compound; symmetry; case; functional; result
cubic InAg7; Fm-3m; -; ML-DFT-r2SCAN; interband ε2 (1 eV) 27.4
monoclinic HoIn2O6; P2_1/c; T/K = 300; ML-DFT-r2SCAN; median speed (heat carriers) 2.35 km/s
hexagonal Ru3YSi2; P6/mmm; -; ML-DFT-r2SCAN; Curie Weiss temperature 171 K
triclinic C16H12ClPO; P-1; -; ML-r2SCAN+rVV10; hole density of states mass 9.1 m_e
tetragonal MoNiMg2Sr3N6; I4mm; -; ML-DFT-r2SCAN; elastic constant (C33) 154 GPa
orthorhombic Al4PtIn; Cmcm; -; ML-DFT-r2SCAN; interband ε2 (1.5 eV) 38.9
triclinic ordered Ba0.5Ca0.5Bi2O4; P1; T/K = 300; ML-DFT-r2SCAN; frequency below which heat is carried (50%) 30.4 cm-1
tetragonal WZnMg2N4; I-42m; -; ML-DFT-r2SCAN; largest clamped film e31f 0.44 C/m²